Surrogate-model predictions for possibly hypothetical materials (not calculations):

crystalline TiPt on amorphous HfO2; ML-r2SCAN meta-GGA (remark: a learned potential made the glass; this method failed a lab check); effective work function 3.93 eV
BaTiO3 (100) (Amm2) on MgB7 (011) (Imma); ML-r2SCAN+rVV10 with HSE06 band edges; valence offset (film less substrate) -2.45 eV
Ir (110) (Fm-3m) grown on RbNdO2 (10-14) (R-3m); ML-r2SCAN+rVV10 (remark: this method failed a lab check); work of separation 1.65 J/m²
Rh4Sc3Ta(112) (P4/mmm, no. 123); ML-r2SCAN meta-GGA; work function 3.97 eV
anti-bixbyite As2Mg3, vacancy on the arsenic sublattice, defect formation energy minimized over growth conditions; ML-r2SCAN with HSE06 band edges (remark: further charges may be stable); formation energy with Fermi level in mid gap 1.33 eV
W5Si3 (110) (I4/mcm)/CsBr (110) (Pm-3m) contact; ML-r2SCAN+rVV10 with HSE06 band edges (remark: this method failed a lab check); electron barrier 2.05 eV
MgTe4Y2(121) (Pnma, no. 62); ML-r2SCAN meta-GGA; ionization energy 5.58 eV
ScSb2IrSe3S (R3m); ML-r2SCAN meta-GGA; electronic permittivity by r2SCAN 15.2
CrV2Te2Se4 (Pmm2), (100) surface; ML-r2SCAN+rVV10; surface energy 0.30 J/m²
amorphous Ga93Al7 oxynitride with 13% N; ML-r2SCAN meta-GGA (remark: a learned potential made the glass); formation energy -2.09 eV/atom
Cr(NH3)Cl (I213), (110) surface; ML-r2SCAN meta-GGA; ionization energy 5.00 eV
amorphous Se0.72Sb0.16As0.12; ML-r2SCAN+D3 (remark: a learned potential made the glass); estimated gap without tail states 1.25 eV
Mo2Ni7(0001) (P-31m, no. 162); ML-RPBE; adsorption energy of H by RPBE -0.54 eV
Tl (0001) contact to 1L PbI2; ML-r2SCAN+rVV10 with HSE06 band edges (remark: this method failed a lab check); electron barrier -0.43 eV
In0.375Al0.375Ga0.25As/InxAl1−xAs (x = 0.6875) heterostructure, strained to In0.875Al0.125As (001); ML-HSE06 with spin–orbit coupling (remark: this method failed a lab check); electron barrier from the first layer into the second -0.09 eV
amorphous Fe46Mg24Bi18B12 oxynitride with 55% N; ML-r2SCAN+rVV10 (remark: a learned potential made the glass); density 5.35 g/cm³